monoclinic CdCu(TeO₃)₂ (C2/c)
functional: ML-r2SCAN+U
net moment: 0.000 μB per atom